Estimated by a model fitted to DFT

At the ML-estimated hybrid DFT (HSE06) level, the complex formed by a silicon dopant on a copper site and a chlorine dopant on an oxygen site in cuprite cuprous oxide shows a binding energy (isolated defects minus complex) for n-type limit, EF = Ec of 0.09 eV.

According to ML-hybrid DFT (HSE06), the complex formed by a nitrogen dopant on a silicon site and an arsenic dopant on a silicon site in 4H-silicon carbide (P6₃mc) (remark: shallow levels aren't counted) has a trap level Et − Ev (0/+) of 1.93 eV.

According to ML-estimated hybrid DFT (HSE06), the complex formed by fluorine at an interstitial site and the zinc vacancy in cubic zinc sulfide has a binding energy (isolated defects minus complex) for V_{Zn}²⁻ + Fᵢ⁻ ⇌ (V_{Zn}-Fᵢ)³⁻ of -0.87 eV.

At the ML-hybrid DFT (HSE06) level, the complex formed by an iodine dopant on an oxygen site and an aluminum dopant on a silicon site in α-quartz silica (P3₂21) shows a binding energy (isolated defects minus complex) for Al_{Si}⁰ + I_{O}⁺ ⇌ (Al_{Si}-I_{O})⁺ of 2.37 eV.

At the ML-predicted hybrid DFT (HSE06) level, interstitial phosphorus (Pᵢ) diffusion in zincblende cadmium telluride (F4̄3m) (q = 0) shows a migration barrier of 0.62 eV.

At the ML-hybrid DFT (HSE06) level, the complex formed by chromium at an interstitial site and a sodium dopant on an indium site in monoclinic InGaZnO₄ (IGZO) (P2/m) (alloy in an ordered configuration) shows a binding energy (isolated defects minus complex) for EF = Ev + Eg/2 of 3.06 eV.

According to surrogate hybrid DFT (HSE06), the complex formed by cobalt at an interstitial site and a carbon dopant on an oxygen site in m-hafnium oxide (remark: shallow levels aren't counted) has a trap level Et − Ev (3+/5+) of 2.21 eV.

According to ML-estimated hybrid DFT (HSE06), Ba on Hf's site next to a vacancy of O in HfZrO4 (Pc) (an ordered alloy) has a binding energy (isolated defects minus complex) for Ba_{Hf}²⁻ + V_{O}²⁺ ⇌ (Ba_{Hf}-V_{O})⁰ of 2.28 eV.

According to ML-hybrid DFT (HSE06), the complex formed by a sodium dopant on a silicon site and a magnesium dopant on a silicon site in β-silicon nitride has a binding energy (isolated defects minus complex) for Mg_{Si}⁻ + Na_{Si}⁰ ⇌ (Mg_{Si}-Na_{Si})⁻ of 1.27 eV.

According to ML-hybrid DFT (HSE06), the complex formed by a sulfur dopant on a nitrogen site and a lutetium dopant on an aluminum site in w-aluminum nitride has a binding energy (isolated defects minus complex) for neutral pair from neutral constituents of 0.21 eV.

According to surrogate hybrid DFT (HSE06), Pd migration by the interstitial mechanism in AlAs (F-43m) (zinc-blende, charge 0) has a migration barrier of 0.42 eV.

At the ML-predicted DFT (r2SCAN) level, interstitial bismuth (Biᵢ) diffusion in hexagonal lanthanum oxide (P3̄m1) (q = +1) shows a migration barrier of 0.79 eV.

According to ML-predicted hybrid DFT (HSE06), the complex formed by a lanthanum dopant on a zirconium site and a carbon dopant on a zirconium site in tetragonal ZrSiO₄ (zirconium silicate) (I4₁/amd) has a binding energy (isolated defects minus complex) for C_{Zr}³⁻ + La_{Zr}⁻ ⇌ (C_{Zr}-La_{Zr})⁴⁻ of -0.23 eV.

According to ML-hybrid DFT (HSE06), As on Ga's site next to Sc on Ga's site in zinc-blende GaAs (F-43m) has a binding energy (isolated defects minus complex) for As_{Ga}⁺ + Sc_{Ga}⁰ ⇌ (As_{Ga}-Sc_{Ga})⁺ of 0.05 eV.

According to surrogate hybrid DFT (HSE06), the complex formed by chlorine at an interstitial site and gallium on a lattice site in diamond cubic silicon (Fd3̄m) has a binding energy (isolated defects minus complex) for neutral pair from neutral constituents of 1.84 eV.

At the ML-hybrid DFT (HSE06) level, the complex formed by lithium at an interstitial site and an oxygen dopant on a fluorine site in cubic CaF₂ (calcium fluoride) (Fm3̄m) (remark: shallow levels aren't counted) shows a trap level Et − Ev (0/+) of 3.22 eV.

According to ML-hybrid DFT (HSE06), interstitial tin (Snᵢ) diffusion in zincblende zinc selenide (F4̄3m) (q = 0) has a migration barrier of 0.72 eV.

At the ML-predicted hybrid DFT (HSE06) level, F on N's site next to Zn on B's site in h-BN (P63/mmc) shows a binding energy (isolated defects minus complex) for neutral pair from neutral constituents of 4.7 eV.

At the estimated hybrid DFT (HSE06) level, the complex formed by a zirconium dopant on an indium site and a silver dopant on an indium site in bixbyite indium oxide (Ia3̄) shows a binding energy (isolated defects minus complex) for Ag_{In}⁺ + Zr_{In}⁺ ⇌ (Ag_{In}-Zr_{In})²⁺ of -0.14 eV.

At the ML-hybrid DFT (HSE06) level, the complex formed by cobalt at an interstitial site and a tin dopant on a molybdenum site in 2H-molybdenum disulfide (P6₃/mmc) shows a binding energy (isolated defects minus complex) for Sn_{Mo}²⁻ + Coᵢ⁺ ⇌ (Sn_{Mo}-Coᵢ)⁻ of 1.04 eV.

According to ML-estimated hybrid DFT (HSE06), the complex formed by a nitrogen self-interstitial and fluorine at an interstitial site in wurtzite gallium nitride has a binding energy (isolated defects minus complex) for n-type limit, EF = Ec of 0.16 eV.

At the estimated DFT (r2SCAN) level, interstitial carbon (Cᵢ) diffusion in garnet YAG (Ia3̄d) (q = +4) shows a migration barrier of 1.44 eV.

At the surrogate hybrid DFT (HSE06) level, the complex formed by a lanthanum dopant on a zinc site and a silver dopant on a zinc site in zincite (zinc oxide) (remark: shallow levels aren't counted) shows a trap level Et − Ev (0/+) of 0.76 eV.

According to ML-estimated DFT (r2SCAN), interstitial gallium (Gaᵢ) diffusion in anatase titanium dioxide (I4₁/amd) (q = +1) has a migration barrier of 1.01 eV.